Machine-learning estimates, not calculations

Formula & Method & Work of separation (WoS) [J/m2] \\
\hline
P4$_2$/mnm MnF$_2$(110) grown on P-3m1 Nd$_2$O$_3$(0001) & surrogate r2SCAN+rVV10 & 1.17 \\
P213 PdGa(100) on I4/mmm In(110) & surrogate r2SCAN+rVV10 & 1.73 \\
Fm-3m ThO2(111) on Fm-3m Na2S(111) & surrogate r2SCAN+rVV10 & 0.28 \\
P6/mmm LaCu$_2$(10-10) grown on P4/mmm FePd(101) & surrogate r2SCAN+rVV10 & 2.98 \\